Learned estimates of DFT results for possibly hypothetical materials (not first-principles results).

| Crystal | Symmetry | Case | Method | Remark | Result |
|---|---|---|---|---|---|
| AlGaSb2(001) contacted by Au2Pb | - | - | ML-DFT (r2SCAN) | - | γ_int 0.23 J m-2 |
| La0.5Y0.5InO3/SrSnO3 heterojunction, strained to BaSnO3 (001) | - | - | an ML model of a dielectric-dependent hybrid+SOC | this method failed a lab check | ΔE_c (SrSnO3 relative to La0.5Y0.5InO3) -1.35 eV |
| amorphous SiO2/HfO2 with an oxide layer of 50% Ca and 50% Ho | - | - | ML-DFT (r2SCAN) | a learned potential made the glass; this method failed a lab check; the HfO2 is largely crystalline | change in threshold voltage -0.639 V |
| Ba3Pd7Cu2 | R-3m | - | ML-DFT (r2SCAN) | - | modulus of rigidity (G) 31.6 GPa |
| amorphous Ge–Si–As–Se (5 at.% Ge, 32 at.% Si, 17 at.% As and 46 at.% Se) | - | - | ML-r2SCAN+D3 | a learned potential made the glass | formation energy per atom (ΔE_f) -0.21 eV per atom |
| Na4P2O7 | P212121 | (100) surface | ML-DFT (r2SCAN) | - | E_vac − E_VBM 5.38 eV |
| amorphous Ge–Si (58 at.% Ge and 42 at.% Si) | - | - | ML-r2SCAN+rVV10 | a learned potential made the glass | gravimetric density 4.55 g cm⁻³ |
| As2HgIn10Zn | C2/m, monoclinic | - | ML-DFT (r2SCAN) | - | ρ(300 K) 42.1 μΩ cm |
| GeO4Ti | I-42m, tetragonal | - | ML-r2SCAN+rVV10 | - | estimated band gap E_g 2.97 eV |
| MgCO3 | R-3c | Ni on Mg's site | ML-hybrid DFT (HSE06) | further charges may be stable | (0/-) acceptor level above the valence band 5.52 eV |
| Y12Hf16Ti2N23 | P-62m | - | ML-DFT (r2SCAN) | - | ρ(300 K) 53 μΩ cm |
| SnTi | P-6m2, hexagonal | (10-10) facet | an ML model of the study of adsorption in HSE06 (starting from r2SCAN+rVV10's structures) | - | E_ads(S) from HSE06 -2.32 eV |
| Ag3Sb4S8 | C2/m | - | ML-r2SCAN+rVV10 | - | plasma energy 2.28 eV |
| AlAsP (P fraction 0.6875)/AlAsP (P fraction 0.25) heterojunction, strained to GaAs0.4375P0.5625 (001) | - | - | ML-HSE06+SOC | this method failed a lab check | ΔE_c (AlAs0.75P0.25 relative to AlAs0.3125P0.6875) 0.10 eV |
| AlAsSb (Sb fraction 0.9375)/AlAsSb (Sb fraction 0.0625) heterojunction, strained to GaSb (001) | - | - | ML-HSE06+SOC | this method failed a lab check | ΔE_c (AlAs0.9375Sb0.0625 relative to AlAs0.0625Sb0.9375) -0.62 eV |
| In2PdTi | P4/mmm, tetragonal | (111) facet | ML-DFT (r2SCAN) | - | surface energy per unit area 1.08 J m-2 |
| monolayer SnSe2 on Ru(10-11) | - | - | ML-r2SCAN+rVV10 with HSE06 band edges | this method failed a lab check | Φ_Bn 0.37 eV |
| O12ScTi5 | P-1, triclinic | - | ML-DFT (r2SCAN) | - | estimated band gap E_g 0.14 eV |
| Ag2Ba3CaSr12 | I4, tetragonal | - | ML-DFT (r2SCAN) | - | plasma energy 1.58 eV |
| NiS7ScSm3 | P6_3, hexagonal | - | ML-hybrid DFT (HSE06) | 4f levels left out | estimated band gap E_g 2.59 eV |
| C16H17IO2Nb | Cc | - | ML-hybrid DFT (HSE06) | - | estimated band gap E_g 2.75 eV |
| BrClCsH | Pm, monoclinic | - | ML-r2SCAN+rVV10 | - | effective mass of electrons 0.43 m_e |
| Os(0001)–1L-PdSe2 interface | - | - | ML-r2SCAN+rVV10 | - | unrelaxed work of adhesion 3.63 J m-2 |
| InO11SiTi4 | R3, rhombohedral | - | ML-r2SCAN+U | - | ΔE_f -3.00 eV per atom |
| Co–Fe–Al–Y glass (64 at.% Co, 16 at.% Fe, 11 at.% Al and 9 at.% Y) | - | - | ML-DFT (r2SCAN) | a learned potential made the glass | formation energy per atom (E_form) -0.03 eV per atom |
| Mg2Ni5 | Ibam, orthorhombic | (010) facet | ML-DFT (r2SCAN) | - | surface energy per unit area 1.73 J m-2 |
| Ga3O6Y | C222_1, orthorhombic | (010) facet | ML-r2SCAN+rVV10 | - | E_vac − E_VBM 7.02 eV |
| Cr6P2Se3Te | C2/m, monoclinic | single Te ↔ Se site swap, charge: 0 | ML-r2SCAN+rVV10 | - | formation energy of a close antisite pair 0.17 eV |
| Au3Ba2Ge4Mg | P6_3/mmc, hexagonal | - | ML-r2SCAN+rVV10 | - | estimated band gap E_g 0.00 eV |
| IrPd5Ti2 | Pbam, orthorhombic | - | ML-DFT (r2SCAN) | - | plasma energy 3.27 eV |
| thortveitite-type In2Si2O7(110) deposited on hexagonal Co(10-10) | - | - | ML-r2SCAN+rVV10 | this method failed a lab check | work of separation 1.85 J m-2 |